Estimated by a model fitted to DFT

One Cl atom in place of a host Se atom in the first coordination shell of Cu substituting for Zn in zinc-blende ZnSe was studied in estimated HSE06, where its binding energy with pair and constituents neutral equals 2.61 eV. C in interstitial configuration in the 0 charge state in Si2N2O (orthorhombic) was studied in ML-predicted r2SCAN, where its rate-limiting migration barrier equals 1.93 eV. A complex of lanthanum at an aluminum site and an oxygen interstitial in zinc-blende AlAs was studied in ML-HSE06, where its binding energy with the Fermi level at the conduction band's bottom equals 0.29 eV. Within ML-predicted r2SCAN, the +1 state of In interstitial in ZrO2 (tetragonal) is found to have a migration barrier of 1.38 eV. The complex formed by Y at the Hf position and an interstitial vanadium atom in o-hafnium oxide in #29 was studied in ML-estimated HSE06 hybrid DFT, where its binding energy (energy released on pairing) for (Y<sub>Hf</sub>-vanadium<sub>i</sub>)<sup>4-</sup> from Y<sub>Hf</sub><sup>-</sup> + vanadium<sub>i</sub><sup>3-</sup> equals -0.1 eV. Fe substituting for Ce paired with W replacing a Ce atom in ceria (CeO2) in Fm-3m was studied in ML-estimated HSE06, where its binding energy of the pair in charge state -3 equals 0.37 eV. Within ML-predicted r2SCAN, La on interstitial sites carrying total charge +1 in zinc-blende ZnTe is found to have a migration barrier of 1.13 eV. Within ML-HSE06, substitutional Cl on the O sublattice next to a N atom occupying an O site in cuprite Cu2O (remark: shallow levels aren't counted) is found to have a charge transition level (0/-2) below the conduction band minimum of 0.35 eV.